crystal  space group  functional  electronic permittivity in HSE06
PbPa2O6  P-3  ML-HSE06, on the structure from r²SCAN+U  5.01